Estimates, from a fitted model

Table. ML-estimated band-gap energy [electron volts].
Ag₇SbTe₆: 0.55
TaAg₃Te₄: 1.65
Ag2ZnSiS3.2Se0.8: 2.89
ordered MgTe₀.₅S₁.₅: 2.42
SnCdY₆K₂Te₁₃: 1.05
I4/m Rb₁.₅₆Ni₁.₀₄Ti₆.₉₆O₁₆: 2.47
AgGaCd₂O₄: 1.82
BaCo2O4: 1.22
Li5SbS3I1.98Br0.02: 2.61
BiO3Yb: 3.29
V₂YbNa₃O₈: 3.30
C₂H₈TeBr₆: 2.90
Fm3̄m Ba₂Co₀.₁₅Ni₀.₈₅WO₆: 2.87
P3₁21 Na₂EuSiS₄: 2.54
Nd₃FeGaSe₅.₉₅Te₁.₀₅: 0.98
Zn₂Si₃O₈: 6.20
HgI₀.₉₂Br₀.₀₈: 2.22
CrMo₀.₉₈W₀.₀₂O₄: 1.26
Cu₂CaSO₃: 2.44
NdB₃S₀.₀₆O₅.₉₄: 6.23
SrRbBr₃: 6.26
C2/c K2Ga3AgTe6: 1.20
Ba3NdNb3O12: 4.04
LuSn3H15: 4.14
Cu₄Sn₂ZnBaS₈: 1.60
I-4 BeAg2SnSe4: 1.62
Ba₂Ge₀.₉₇Sn₀.₀₃Te₂S₂: 1.65
MoSe₁.₈₄S₀.₁₆: 1.54
SnTe₄Zn₃: 1.31
H₁.₉₈F₀.₀₂: 13.90
DyCu₀.₉₄Ag₀.₀₆S₂: 2.37
BiNb₃Na₄Te₁₁: 0.65